Estimates from a network trained on simulations:

At the ML model of a dielectric-dependent hybrid+SOC level, the La₀.₅Y₀.₅Al₀.₇₅In₀.₂₅O₃/SrHf₀.₂₅Zr₀.₇₅O₃ interface, coherently strained to (001)-oriented SrTiO₃ (remark: this method failed a lab check) shows a valence-band edge of La₀.₅Y₀.₅Al₀.₇₅In₀.₂₅O₃ above that of SrZr₀.₇₅Hf₀.₂₅O₃ of 0.25 eV.
At the ML model of a dielectric-dependent hybrid+SOC level, the β-Ga₂O₃/β-Ga₁.₅In₀.₅O₃ interface, coherently strained to (2̄01)-oriented β-Al₀.₂₅Ga₁.₇₅O₃ (remark: this method failed a lab check) shows a valence-band edge of β-Ga₂O₃ above that of β-In₀.₅Ga₁.₅O₃ of -0.34 eV.
According to an ML model of a dielectric-dependent hybrid+SOC, the lead titanate/PbGe₀.₅Ti₀.₅O₃ interface, coherently strained to (001)-oriented SrTi₀.₅Ge₀.₅O₃ (remark: this method failed a lab check) has a valence-band edge of PbTiO₃ above that of PbTi₀.₅Ge₀.₅O₃ of 0.16 eV.
According to an ML model of a dielectric-dependent hybrid+SOC, the Bi₀.₅Y₀.₅ScO₃/Na₀.₅K₀.₅NbO₃ interface, coherently strained to (001)-oriented BaTi₀.₅Ge₀.₅O₃ (remark: this method failed a lab check) has a valence-band edge of Y₀.₅Bi₀.₅ScO₃ above that of K₀.₅Na₀.₅NbO₃ of 0.88 eV.
At the ML model of a dielectric-dependent hybrid+SOC level, the β-Ga₁.₅Al₀.₅O₃/β-In₀.₅Al₁.₅O₃ interface, coherently strained to (2̄01)-oriented β-Al₀.₅In₀.₅GaO₃ (remark: this method failed a lab check) shows a valence-band edge of β-Al₀.₅Ga₁.₅O₃ above that of β-Al₁.₅In₀.₅O₃ of 0.20 eV.
According to an ML model of a dielectric-dependent hybrid+SOC, the β-Al₀.₅In₀.₂₅Ga₁.₂₅O₃/β-Ga₀.₅Al₁.₅O₃ interface, coherently strained to (001)-oriented β-Ga₂O₃ (remark: this method failed a lab check) has a valence-band edge of β-Al₀.₅In₀.₂₅Ga₁.₂₅O₃ above that of β-Al₁.₅Ga₀.₅O₃ of 0.34 eV.
At the ML model of a dielectric-dependent hybrid+SOC level, the β-Ga₀.₅Al₁.₅O₃/β-In₀.₅Al₀.₅GaO₃ interface, coherently strained to (2̄01)-oriented β-Al₁.₂₅Ga₀.₇₅O₃ (remark: this method failed a lab check) shows a valence-band edge of β-Al₁.₅Ga₀.₅O₃ above that of β-Al₀.₅In₀.₅GaO₃ of -0.86 eV.
According to an ML model of a dielectric-dependent hybrid+SOC, the LaSc₀.₂₅Al₀.₇₅O₃/potassium tantalate interface, coherently strained to (001)-oriented PbTiO₃ (remark: this method failed a lab check) has a valence-band edge of LaAl₀.₇₅Sc₀.₂₅O₃ above that of KTaO₃ of 0.18 eV.
According to an ML model of a dielectric-dependent hybrid+SOC, the AlGaO₃/potassium tantalate interface, coherently strained to (001)-oriented BaHf₀.₂₅Ge₀.₇₅O₃ (remark: this method failed a lab check) has a valence-band edge of AlGaO₃ above that of KTaO₃ of -0.11 eV.
According to an ML model of a dielectric-dependent hybrid+SOC, BiGaO3/CaZrO3 on LaAl0.5Y0.5O3(001) (remark: this method failed a lab check) has a valence-band edge of BiGaO₃ above that of CaZrO₃ of 1.28 eV.
At the ML model of a dielectric-dependent hybrid+SOC level, the lanthanum scandate/YLuO₃ interface, coherently strained to (001)-oriented SrTiO₃ (remark: this method failed a lab check) shows a valence-band edge of LaScO₃ above that of YLuO₃ of -0.38 eV.
At the ML model of a dielectric-dependent hybrid+SOC level, the Sr₀.₅Ba₀.₅TiO₃/Sr₀.₅Pb₀.₅Hf₀.₇₅Ti₀.₂₅O₃ interface, coherently strained to (001)-oriented KNbO₃ (remark: this method failed a lab check) shows a valence-band edge of Ba₀.₅Sr₀.₅TiO₃ above that of Sr₀.₅Pb₀.₅Hf₀.₇₅Ti₀.₂₅O₃ of -0.65 eV.
According to an ML model of a dielectric-dependent hybrid+SOC, the silver niobate/silver tantalate interface, coherently strained to (001)-oriented SrHfO₃ (remark: this method failed a lab check) has a valence-band edge of AgNbO₃ above that of AgTaO₃ of 0.25 eV.
According to an ML model of a dielectric-dependent hybrid+SOC, Sr0.5Pb0.5HfO3/Sr0.5Pb0.5SnO3 on La0.5Y0.5ScO3(001) (remark: this method failed a lab check) has a valence-band edge of Sr₀.₅Pb₀.₅HfO₃ above that of Sr₀.₅Pb₀.₅SnO₃ of 0.37 eV.
At the ML model of a dielectric-dependent hybrid+SOC level, the Ca₀.₅Pb₀.₅Zr₀.₅Hf₀.₅O₃/LaLu₀.₇₅Al₀.₂₅O₃ interface, coherently strained to (001)-oriented Sr₀.₅Pb₀.₅Zr₀.₂₅Sn₀.₇₅O₃ (remark: this method failed a lab check) shows a valence-band edge of Ca₀.₅Pb₀.₅Zr₀.₅Hf₀.₅O₃ above that of LaAl₀.₂₅Lu₀.₇₅O₃ of 0.52 eV.
At the ML model of a dielectric-dependent hybrid+SOC level, Ba0.5Sr0.5ZrO3/K0.5Ag0.5TaO3 on BiAl0.75Sc0.25O3(001) (remark: this method failed a lab check) shows a valence-band edge of Ba₀.₅Sr₀.₅ZrO₃ above that of K₀.₅Ag₀.₅TaO₃ of -0.61 eV.